two-layer HfTe3 slab by ML-r2SCAN+rVV10 (remark: this method failed a lab check) => work of separation 0.381 J/m²
bilayer MgC4H2O4(H2O)2 by ML-r2SCAN+rVV10 (remark: this method failed a lab check) => work of separation 0.573 J/m²
bilayer NbRuTe4 by ML-r2SCAN+rVV10 (remark: this method failed a lab check) => work of separation 0.372 J/m²
two-layer Sb2TeSe2 slab by ML-r2SCAN+rVV10 (remark: this method failed a lab check) => work of separation 0.311 J/m²
bilayer PuTe2S by ML-r2SCAN+rVV10 (remark: this method failed a lab check) => work of separation 0.379 J/m²
two-layer AlI3 slab by ML-r2SCAN+rVV10 (remark: this method failed a lab check) => work of separation 0.166 J/m²
two-layer MgCu(OH)4 slab by ML-r2SCAN+rVV10 (remark: this method failed a lab check) => work of separation 0.751 J/m²
two-layer AgBr slab by ML-r2SCAN+rVV10 (remark: this method failed a lab check) => work of separation 0.276 J/m²
bilayer NbRuS4 by ML-r2SCAN+rVV10 (remark: this method failed a lab check) => work of separation 0.373 J/m²
two-layer SnTiTe4 slab by ML-r2SCAN+rVV10 (remark: this method failed a lab check) => work of separation 0.347 J/m²
bilayer TaNiTe5 by ML-r2SCAN+rVV10 (remark: this method failed a lab check) => work of separation 0.347 J/m²
two-layer BiSe2O5(OH) slab by ML-r2SCAN+rVV10 (remark: this method failed a lab check) => work of separation 0.300 J/m²
two-layer BaPSe3 slab by ML-r2SCAN+rVV10 (remark: this method failed a lab check) => work of separation 0.252 J/m²
two-layer ZrTeS slab by ML-r2SCAN+rVV10 (remark: this method failed a lab check) => work of separation 0.283 J/m²
two-layer MoNBr3 slab by ML-r2SCAN+rVV10 (remark: this method failed a lab check) => work of separation 0.184 J/m²
two-layer GaOI slab by ML-r2SCAN+rVV10 (remark: this method failed a lab check) => work of separation 0.232 J/m²
two-layer CuTe slab by ML-r2SCAN+rVV10 (remark: this method failed a lab check) => work of separation 0.344 J/m²
two-layer Sr3Cu2O4Br2 slab by ML-r2SCAN+rVV10 (remark: this method failed a lab check) => work of separation 0.317 J/m²
bilayer PbF4 by ML-r2SCAN+rVV10 (remark: this method failed a lab check) => work of separation 0.437 J/m²
bilayer SrHI by ML-r2SCAN+rVV10 (remark: this method failed a lab check) => work of separation 0.251 J/m²
two-layer PdVSe4 slab by ML-r2SCAN+rVV10 (remark: this method failed a lab check) => work of separation 0.402 J/m²
two-layer NbNiTe5 slab by ML-r2SCAN+rVV10 (remark: this method failed a lab check) => work of separation 0.351 J/m²
two-layer Mo6CuSe6 slab by ML-r2SCAN+rVV10 (remark: this method failed a lab check) => work of separation 0.357 J/m²
two-layer Pb3As2Te6 slab by ML-r2SCAN+rVV10 (remark: this method failed a lab check) => work of separation 0.349 J/m²
two-layer TiGeTe4 slab by ML-r2SCAN+rVV10 (remark: this method failed a lab check) => work of separation 0.352 J/m²
two-layer TaFe2Te3 slab by ML-r2SCAN+rVV10 (remark: this method failed a lab check) => work of separation 0.340 J/m²
bilayer Ta2Te3 by ML-r2SCAN+rVV10 (remark: this method failed a lab check) => work of separation 0.352 J/m²
bilayer Nb3Cl8 by ML-r2SCAN+rVV10 (remark: this method failed a lab check) => work of separation 0.232 J/m²
two-layer BiHBr2 slab by ML-r2SCAN+rVV10 (remark: this method failed a lab check) => work of separation 0.210 J/m²
two-layer NiC2N2Se2 slab by ML-r2SCAN+rVV10 (remark: this method failed a lab check) => work of separation 0.231 J/m²
two-layer NbF4 slab by ML-r2SCAN+rVV10 (remark: this method failed a lab check) => work of separation 0.428 J/m²
two-layer NaSnPO3F(OH) slab by ML-r2SCAN+rVV10 (remark: this method failed a lab check) => work of separation 0.565 J/m²